Estimates, from a fitted model

For each compound: ML-estimated band-gap energy [electron-volts]; ML-estimated Debye temperature θ_D [K]; ML-estimated formation energy [eV/atom]
KGdZn3Hg2Te7 1.32, 160, -0.72
BiSiOH6C2Br3 2.61, 150, -0.49
K3HgH7Pd 3.08, 220, -0.23
perovskite GdCoO3 1.32, 460, -2.59
Cu1.8Se0.9Te0.1 1.30, 200, -0.19
K2Zn(GeSe3)2 2.17, 180, -0.80
Ge0.08Te0.2Pb0.8Se0.92 0.43, 160, -0.42
K2PdN0.1C1.9 2.51, 230, -0.06